{"formula": "Au4InSnBi2", "sg": "P2/m", "xc": "ML-DFT (r2SCAN)", "imaginary dielectric function ε_2 (interband only) at 1.25 eV": 33}
{"formula": "Ru4ZnSi3", "sg": "R-3m", "xc": "ML-DFT (r2SCAN)", "imaginary dielectric function ε_2 (interband only) at 1.25 eV": 3.0}